Nb2AsO6F (Imma), (110) surface, from the bulk band edges
functional: ML-hybrid DFT (HSE06)
ionization potential (IP): 7.85 eV

amorphous As28Sb21Te28Se23
functional: ML-r2SCAN+D3
remark: a learned potential made the glass
energy of formation per atom: 0.01 eV/atom

SrYPt2As2 (strontium yttrium platinum arsenide) (P6_3/mmc)
functional: ML-DFT (r2SCAN)
formation energy per atom: -1.29 eV/atom

CaSr3Sb2S (Immm)
functional: ML-r2SCAN+rVV10
effective mass of electrons: 0.34 m_0

IrGa contact on O-terminated diamond (111)
functional: ML-r2SCAN with HSE06 band edges
remark: this method failed a lab check
n-type SBH: 4.10 eV

CZr (P2_13)
functional: ML-DD-r2SCANH with spin-orbit coupling
predicted bandgap: 0.75 eV

FeHf18SrAsO4 (P2_1/m)
functional: ML-hybrid DFT (HSE06)
predicted bandgap: 0.00 eV

InSe (indium selenide) (P6_3/mmc), Cl(Se), Δμ at the growth limit of lowest defect ΔHf
functional: ML-r2SCAN+rVV10 with HSE06 band edges
remark: further charges may be stable
defect formation energy at mid-gap: 0.62 eV

Cs2LiTlBr6 (cesium lithium thallium bromide) (Fm-3m)
functional: ML-r2SCAN+rVV10
effective hole mass: 1.54 m_0

CdSrSbH (P3m1)
functional: ML-DFT (r2SCAN)
G: 24.7 GPa

InGa7O12 (P-1), F on O's site
functional: ML-hybrid DFT (HSE06)
remark: further charges may be stable
(0/1−) defect level above the top of the valence band: 4.09 eV

MgCr2Se4 (magnesium chromium selenide) (Fd-3m)
functional: ML-hybrid DFT (HSE06)
clamped-ion dielectric permittivity ε(∞): 7.80

junction between PbTiO3 and AgSbO3 grown on CaTiO3(001)
functional: an ML model of a dielectric-dependent hybrid+SOC
remark: this method failed a lab check
CBM of AgSbO3 relative to PbTiO3: -1.85 eV

junction between In0.5625Al0.4375As0.625P0.375 and AlSb grown on Al0.0625Ga0.9375Sb(001)
functional: ML-HSE06+SOC
remark: this method failed a lab check
CBM of AlSb relative to In0.5625Al0.4375As0.625P0.375: 0.76 eV

hexagonal LiPd (10-10) covered by hexagonal LaGa2 (0001)
functional: ML-r2SCAN+rVV10
remark: this method failed a lab check
interfacial work of separation: 3.08 J m-2

a-La–Mg–Ba–O (29.4 at.% La, 8.5 at.% Mg, 4.7 at.% Ba and 57.4 at.% O)
functional: ML-r2SCAN+rVV10
remark: a learned potential made the glass
E-modulus: 73 GPa

MgHfAl2O6 (R-3), V(Al)
functional: ML-hybrid DFT (HSE06)
remark: further charges may be stable
(0/1−) defect level above the top of the valence band: 1.47 eV

a-SiO2/a-HfO2 (oxide layer: 50% Pm + 50% Zr, 3.6×10¹⁴ cations/cm²)
functional: ML-DFT (r2SCAN)
remark: a learned potential made the glass; this method failed a lab check; the HfO2 is largely crystalline
threshold voltage shift: -0.329 V

CsHg3Bi (I4mm), (100) surface
functional: ML-r2SCAN+rVV10
surface energy per unit area: 0.38 J m-2

Y4Ti3O12 (P31c)
functional: ML-r2SCANh
static relative permittivity: 34.2

ordered Hf0.5Ti0.5O2 (P2_12_12), Pt(i)
functional: an ML model of the study of a defect (r2SCAN, against HSE06's band edges)
remark: further charges may be stable
defect formation energy E_f (EF at midgap, most favorable chemical potentials): 2.27 eV

MgGeN2 (R-3m), (10-14)-oriented surface
functional: ML-DFT (r2SCAN)
ionization potential (IP): 4.78 eV

Bi2As (bismuth arsenide) (P4/nmm)
functional: ML-DFT (r2SCAN)
formation energy per atom: 0.08 eV/atom

Ni6RuGa intermetallic (Fmmm)
functional: ML-DFT (r2SCAN)
G: 90 GPa